Moreover, RuClS has an ML-estimated band gap energy of 1.05 eV.

Moreover, SmZnAsTe has an ML-estimated band gap energy of 1.56 eV.